Estimates, from a fitted model

Each compound, then its ML-estimated band gap E_g [eV]
Tm0.8Ho0.2N 1.75
NaTiSi1.7La0.3O6 2.15
KCd2Sn3P5 1.11
BiHoO8V2 2.64
LiScRb6Se2O9 4.76
Hg0.97Cd0.03As11 0.92
Fe2AsP3O12 3.12
Lu(IO3)3 4.23
WTa2Ba4O12 3.80
V2S2O9 2.49
SrHgSe2 1.62
SnDy2S5 1.54
BiF15Nb2O2Sr3 4.58
Mg0.18Mn0.82SiN2 3.75
Cu0.37Ag0.63In5S8 1.51
GeSe0.07Te0.93 0.66